Estimated by a model fitted to DFT

Task: estimate the estimated r²SCAN+rVV10 result for Pd₂Si (101̄0)/hexagonal CdSe (101̄0) (remark: this method failed a lab check: work of separation).
Answer: work of separation 1.13 J/m²

Task: estimate the estimated r²SCAN+rVV10 result for Pm-3m LaPd3(110) on Pnma GeSe(100) (remark: this method failed a lab check: work of separation).
Answer: work of separation 1.7 J/m²

Q: What does estimated r²SCAN+rVV10 give for P21/m Ir4Si5(001) on P-62m CaAgP(10-10) (remark: this method failed a lab check: work of separation)?
A: The work of separation is 2.2 J/m².

Q: What does estimated r²SCAN+rVV10 give for Cmcm LaRh(001) on Pm-3m Ti3AlC(111)?
A: The work of separation is 2.93 J/m².

Q: What does estimated r²SCAN+rVV10 give for Fe₄N (100)/Ir₃Si₄ (100)?
A: The work of separation is 4.19 J/m².

Q: What does estimated r²SCAN+rVV10 give for Rb₂HgO₂ (110)/AuBr (001)?
A: The work of separation is 0.23 J/m².

Q: What does estimated r²SCAN+rVV10 give for C2/m Ni3Sn4(001) on Fm-3m Au(100)?
A: The work of separation is 2.36 J/m².

Task: estimate the estimated r²SCAN+rVV10 result for Lu (101̄1)/ZrN (100).
Answer: work of separation 2.97 J/m²

Task: estimate the estimated r²SCAN+rVV10 result for Sb₂Te (0001)/Ti₂AlN (0001).
Answer: work of separation 2.56 J/m²

Q: What does estimated r²SCAN+rVV10 give for A15 W (100)/NaInS₂ (101̄4) (remark: this method failed a lab check: work of separation)?
A: The work of separation is 1.96 J/m².

Task: estimate the estimated r²SCAN+rVV10 result for P6/mmm NdGa2(0001) on P63/mmc Nb2AlC(0001).
Answer: work of separation 3.65 J/m²

Task: estimate the estimated r²SCAN+rVV10 result for ZrTe (101̄0)/PtSn (101̄1).
Answer: work of separation 1.19 J/m²

Task: estimate the estimated r²SCAN+rVV10 result for Zr₂Si (211)/ZrTe (101̄0).
Answer: work of separation 1.48 J/m²

Q: What does estimated r²SCAN+rVV10 give for WP₂ (111)/HfSe₂ (0001) (remark: this method failed a lab check: work of separation)?
A: The work of separation is 0.43 J/m².

Task: estimate the estimated r²SCAN+rVV10 result for Ti₂GaN (101̄1)/Hf₂Si (001).
Answer: work of separation 3.18 J/m²

Task: estimate the estimated r²SCAN+rVV10 result for TbZn (100)/hexagonal BN (0001) (remark: this method failed a lab check: work of separation).
Answer: work of separation 0.9 J/m²

Task: estimate the estimated r²SCAN+rVV10 result for MgTiO₃ (0001)/CaGa₄O₇ (201̄).
Answer: work of separation 2.26 J/m²

Task: estimate the estimated r²SCAN+rVV10 result for TiB₂ (101̄1)/CdZnTe₂ (001) [zincblende (100)] (remark: this method failed a lab check: work of separation).
Answer: work of separation 1.01 J/m²

Task: estimate the estimated r²SCAN+rVV10 result for BaO₂ (001)/RbLaO₂ (101̄4).
Answer: work of separation 0.92 J/m²

Q: What does estimated r²SCAN+rVV10 give for TbTe (100)/TbHg (111)?
A: The work of separation is 1.33 J/m².

Task: estimate the estimated r²SCAN+rVV10 result for NiSi (111)/NiSb (101̄1).
Answer: work of separation 3.14 J/m²

Task: estimate the estimated r²SCAN+rVV10 result for I41md NbP(001) on Fm-3m KF(100) (remark: this method failed a lab check: work of separation).
Answer: work of separation 0.45 J/m²

Task: estimate the estimated r²SCAN+rVV10 result for NbTe₄ (100)/V₃B₄ (110).
Answer: work of separation 1.29 J/m²

Q: What does estimated r²SCAN+rVV10 give for HoTl (110)/LuPd (110)?
A: The work of separation is 2.11 J/m².

Q: What does estimated r²SCAN+rVV10 give for NbPd₃ (101)/Mo₃Si (110)?
A: The work of separation is 5.41 J/m².

Q: What does estimated r²SCAN+rVV10 give for SnO₂ (100)/CaO (100)?
A: The work of separation is 0.63 J/m².

Task: estimate the estimated r²SCAN+rVV10 result for GaS (0001)/MgS (100).
Answer: work of separation 0.26 J/m²

Q: What does estimated r²SCAN+rVV10 give for Pm-3m TbMg(100) on P4/nmm WO3(001) (remark: this method failed a lab check: work of separation)?
A: The work of separation is 4.43 J/m².

Q: What does estimated r²SCAN+rVV10 give for MoP (101̄0)/Ni₃Si (110)?
A: The work of separation is 4.09 J/m².

Task: estimate the estimated r²SCAN+rVV10 result for Pm-3m LuMg(100) on Fm-3m ZrO2(111) (remark: this method failed a lab check: work of separation).
Answer: work of separation 1.87 J/m²

Task: estimate the estimated r²SCAN+rVV10 result for Ru₂Si (001)/LaRh₂ (100).
Answer: work of separation 3.54 J/m²

Task: estimate the estimated r²SCAN+rVV10 result for Y₅Ge₃ (101̄0)/hexagonal MoS₂ (0001) (remark: this method failed a lab check: work of separation).
Answer: work of separation 1.57 J/m²